1. Re₃Se₄Cl homobilayer: ML-r2SCAN+rVV10 (remark: this method failed a lab check) work of separation 0.339 J/m²
2. RuOCl₂ homobilayer: ML-r2SCAN+rVV10 (remark: this method failed a lab check) work of separation 0.270 J/m²
3. SrCl₂(H₂Se)₂ homobilayer: ML-r2SCAN+rVV10 (remark: this method failed a lab check) work of separation 0.329 J/m²
4. Sb₂BaSe₄ homobilayer: ML-r2SCAN+rVV10 (remark: this method failed a lab check) work of separation 0.311 J/m²
5. Fe₃S₄ homobilayer: ML-r2SCAN+rVV10 (remark: this method failed a lab check) work of separation 0.381 J/m²
6. Bi₂GeS₄ homobilayer: ML-r2SCAN+rVV10 (remark: this method failed a lab check) work of separation 0.283 J/m²
7. bilayer V2AgS4: ML-r2SCAN+rVV10 (remark: this method failed a lab check) work of separation 0.438 J/m²
8. In₂Te₃ homobilayer: ML-r2SCAN+rVV10 (remark: this method failed a lab check) work of separation 0.263 J/m²
9. Ga₂Te₅ homobilayer (parent space group 15): ML-r2SCAN+rVV10 (remark: this method failed a lab check) work of separation 0.280 J/m²
10. AsI₃ homobilayer: ML-r2SCAN+rVV10 (remark: this method failed a lab check) work of separation 0.209 J/m²
11. WSe₂ homobilayer: ML-r2SCAN+rVV10 (remark: this method failed a lab check) work of separation 0.350 J/m²
12. BiS₂ homobilayer: ML-r2SCAN+rVV10 (remark: this method failed a lab check) work of separation 0.374 J/m²